tetragonal Sr4Sb2S (I-42d) by ML-r2SCAN+rVV10 and r2SCAN => polaron binding energy for electrons 27 meV